Values estimated by a neural network for materials that may not exist.

At the ML-r2SCAN level, HfMo on amorphous Al2O3 with 2 O/nm² between them (remark: a learned potential made the glass; this method failed a lab check) shows an effective metal work function of 3.79 eV.
According to ML-r2SCAN, TbV3In2 (space group P63/mmc) has a bulk modulus of 80 GPa.
At the ML-r2SCAN level, ordered Mg0.75Zn0.25Te (space group Pmn21) shows a CBM effective mass of 0.198 mₑ.
According to ML-r2SCAN, Sn15Os3O14 (space group Cm) (T/K = 300) has a lattice contribution to thermal conductivity in the isotopically pure limit of 2.76 W/mK.